Estimated by a model fitted to DFT

| compound | functional | remark | result |
|---|---|---|---|
| BaWO₄(112)/TmOI(001) interface | surrogate r2SCAN+rVV10 | - | interface separation energy 0.3 J/m² |
| CuBSe₂(110)/ferroelectric orthorhombic HfO₂(110) interface | surrogate r2SCAN+rVV10 | - | interface separation energy 1.1 J/m² |
| Sb(0001) on a Ta₂O₅(110) substrate | surrogate r2SCAN+rVV10 | this method failed a lab check: a work of adhesion's change between two substrates | work of interfacial separation per unit area 0.4 J/m² |
| Lu(0001)/SrMg₂Sb₂(0001) interface | surrogate r2SCAN+rVV10 | this method failed a lab check: work of separation | interface separation energy 1.5 J/m² |